Machine-learning estimates, not calculations

When the first-neighbour pair formed by one Sn atom in place of a host Al atom and the Ti-on-Al substitution in 2H-AlN is calculated with ML-predicted HSE06 (remark: shallow levels aren't counted), the +2/+1 thermodynamic level (from VBM) is 2.94 eV.
When the Nb_Sc substitutional defect adjacent to N occupying one O site in cubic Sc2O3 in Ia-3 is calculated with surrogate HSE06 (remark: shallow levels aren't counted), the transition level above valence band (+4/+3) is 1.12 eV.